Surrogate-model predictions

{"compound": "cubic Li(110)/orthorhombic TiSi(210) junction", "method": "ML-estimated r2SCAN+rVV10", "work per unit area to separate the interface into two free surfaces [J m⁻²]": 1.8}
{"compound": "orthorhombic La₃TaO₇(110)/trigonal La₂O₂S(0001) junction", "method": "ML-estimated r2SCAN+rVV10", "work per unit area to separate the interface into two free surfaces [J m⁻²]": 0.9}
{"compound": "cubic Nb₃Te(111)/rhombohedral Bi₂Te₂S(0001) junction", "method": "ML-estimated r2SCAN+rVV10", "remark": "this method failed a lab check: work of separation", "work per unit area to separate the interface into two free surfaces [J m⁻²]": 2}
{"compound": "cubic Ag(100)/cubic HfIr₃(111) junction", "method": "ML-estimated r2SCAN+rVV10", "work per unit area to separate the interface into two free surfaces [J m⁻²]": 3}
{"compound": "cubic NaBr(110)/trigonal SrMg₂Sb₂(0001) junction", "method": "ML-estimated r2SCAN+rVV10", "work per unit area to separate the interface into two free surfaces [J m⁻²]": 0.4}
{"compound": "cubic Ni₃Si(100)/rhombohedral PtCoO₂(0001) junction", "method": "ML-estimated r2SCAN+rVV10", "work per unit area to separate the interface into two free surfaces [J m⁻²]": 6.1}
{"compound": "hexagonal Y₅Si₃(0001)/trigonal CaMg₂Bi₂(0001) junction", "method": "ML-estimated r2SCAN+rVV10", "remark": "this method failed a lab check: work of separation", "work per unit area to separate the interface into two free surfaces [J m⁻²]": 2.2}
{"compound": "R32 Ni3Se2(01-12) on F-43m InP(110)", "method": "ML-estimated r2SCAN+rVV10", "remark": "this method failed a lab check: work of separation", "work per unit area to separate the interface into two free surfaces [J m⁻²]": 1.4}